Compound; Functional; Remark; Effective work function of the metal on the dielectric [eV]
AgIn/Al2O3, interfacial oxygen 2 nm⁻²; ML-DFT (r2SCAN); "a learned potential made the glass; this method failed a lab check"; 4.68
Sb3Si/SiO2; ML-DFT (r2SCAN); "a learned potential made the glass; this method failed a lab check"; 4.23
crystalline VTi/ZrO2; ML-DFT (r2SCAN); "a learned potential made the glass; this method failed a lab check"; 3.62
Pb3Bi/Al2O3; ML-DFT (r2SCAN); "a learned potential made the glass; this method failed a lab check"; 4.11
Nb3Ca/HfSiO4; ML-DFT (r2SCAN); "a learned potential made the glass; this method failed a lab check"; 3.66
CrPb on amorphous HfO2; ML-DFT (r2SCAN); "a learned potential made the glass; this method failed a lab check"; 4.18
crystalline HfZrC2/HfSiO4; ML-DFT (r2SCAN); "a learned potential made the glass; this method failed a lab check"; 4.73
RuNb on amorphous HfO2; ML-DFT (r2SCAN); "a learned potential made the glass; this method failed a lab check"; 3.92
crystalline ScFeC2/HfO2, interfacial oxygen 4.5 nm⁻²; ML-DFT (r2SCAN); "a learned potential made the glass; this method failed a lab check"; 3.77
crystalline W3Ir/SiO2; ML-DFT (r2SCAN); "a learned potential made the glass; this method failed a lab check"; 4.53
AuTi/Al2O3; ML-DFT (r2SCAN); "a learned potential made the glass; this method failed a lab check"; 4.03
W3Hf on amorphous HfO2; ML-DFT (r2SCAN); "a learned potential made the glass; this method failed a lab check"; 3.67
crystalline WC on amorphous HfSiO4; ML-DFT (r2SCAN); "a learned potential made the glass; this method failed a lab check"; 4.52
Fe/HfO2; ML-DFT (r2SCAN); "a learned potential made the glass; this method failed a lab check"; 4.17
IrRu/HfO2, interfacial oxygen 7 nm⁻²; ML-DFT (r2SCAN); "a learned potential made the glass; this method failed a lab check"; 5.71
crystalline Ir/HfSiO4; ML-DFT (r2SCAN); "a learned potential made the glass; this method failed a lab check"; 5.41